Properties predicted by machine learning for possibly hypothetical materials

At the ML-HSE level, TiNiNa₂O₄ (P2/m, No. 10) shows a predicted band gap of 3.45 eV. At the ML-r²SCAN+rVV10 with HSE06 band edges level, MgS(100) on a trigonal SiO₂(101̄0) substrate shows a valence offset (film less substrate) of 2.27 eV. According to ML-r²SCAN, GaHg₂SrSi (Imm2, No. 44) has a shear modulus of 26.8 GPa. At the ML-r²SCAN+rVV10 level, cubic GeTe(100) on Rb₂O(111) (remark: this method failed a lab check) shows a work of separation of 0.40 J/m².